Estimated by a model fitted to DFT

We ran ML-estimated HSE06 on a Si atom at an interstitial site beside Se at a Si site in 4H-SiC and found that its reaction energy gain for Se_Si(+1) + Si_i(+1) → Se_Si–Si_i(+2) is 0.86 eV.

We ran ML-HSE06 on the Y_Si-K_i pair in α-quartz SiO2 and found that its binding energy (positive if they attract) (Y_Si(-1) + K_i(+1) → Y_Si–K_i(0)) is 1.43 eV.